Estimates, from a fitted model

Columns: ML-estimated average volume per atom [Å³/atom]; ML-estimated formation enthalpy [eV/atom]; ML-estimated Young modulus [GPa]; ML-estimated bulk modulus [GPa]; ML-estimated Debye temperature θ_D [K]
Cs2InP2O7H3 = 15.65, -1.95, 33.7, 26.5, 242
NiAs2HF13 = 12.92, -2.14, 27.5, 15.8, 246
Ca3Rh4 [R-3] = 19.51, -0.38, 100, 101, 281
C3OS2Cl = 17.58, -0.07, 13.5, 10.2, 202
Cu2Al4Sr14N7 = 25.1, -0.59, 64, 46.3, 277
K4CaSbO6 = 16.21, -2.09, 80, 61, 378
ZnP2H8S2O8 = 10.85, -1.39, 35.2, 27.4, 345
AgH6C6NS4 = 13.30, 0.05, 14.6, 12.6, 216
Pr5Cs3Br [P63/mcm] = 50.3, -0.36, 14.1, 10.6, 95.1
H4NaO7PV = 9.83, -1.87, 70, 45.3, 474
Cs3H11SeSO13 = 13.71, -1.32, 17.4, 16.3, 207
Ti3Al15Mo3Se4As3 = 17.47, -0.56, 149, 98, 395
ScTlP2O7 = 14.40, -2.72, 90, 57, 397
Ba2TbS6Ir = 23.7, -1.71, 77, 67, 252
CrNdSi3 = 16.76, -0.54, 176, 104, 381
Hf3Na4Se14 = 24.9, -1.05, 38.2, 31.4, 192